This document contains no calculations or measurements, only machine-learned estimates of what each named method would give. Some random noise has been added.

For substitutional manganese paired with substitutional fluorine in Si, the estimated hybrid DFT (HSE06) binding energy of the complex (neutral defects, > 0 is attractive) is about 2.2 eV.
Modelling a complex of one vacancy and two Te and two As on adjoining lattice sites in Si with estimated hybrid DFT (HSE06), one finds that the total association energy (energy released when the vacancy and all dopants come together, all species neutral) is about 9.5 eV.
Method: estimated hybrid DFT (HSE06); property: binding energy for neutral defects (positive = bound); structure: a Zn interstitial defect paired with a F interstitial defect in zinc-blende Si0.5Ge0.5 (F-43m, ordered mixed crystal); value: about 1.0 eV.
The estimated hybrid DFT (HSE06) data give the pairing energy for neutral pair from neutral constituents (positive = bound) for the complex formed by the palladium interstitial and substitutional palladium in elemental silicon as 1.74 eV.
The estimated hybrid DFT (HSE06) number for the binding energy (positive if they attract) (between neutral defects) of the C–In complex (C_Ge–In_Si) in zinc-blende Si₀.₅Ge₀.₅ (long-range-ordered alloy) is 1.23 eV.
